Properties predicted by machine learning for possibly hypothetical materials (not calculations):

Compound & Space group & Theory & Result \\
\hline
hexagonal ZnO (0001)B on top of tetragonal BaCu$_{2}$O$_{2}$ (100) & - & ML-r2SCAN+rVV10 with HSE06 band edges & CBM of the film relative to the substrate -1.09 eV \\
TaNiAu$_{2}$ & P4mm & ML-r²SCAN & localised surface plasmon Q factor (−ε$_{1}$/ε$_{2}$) for 633 nm light 0.50 \\
SrRbCdGaS$_{4}$ & I$\bar{4}$ & ML-r²SCAN & longitudinal piezoelectric d constant maximised over direction 12.4 pC/N \\
SrGa$_{2}$Te$_{2}$O$_{2}$ & Cccm & ML-r2SCAN+rVV10 & lattice vibrational free energy at 600 K -148 meV atom⁻¹ \\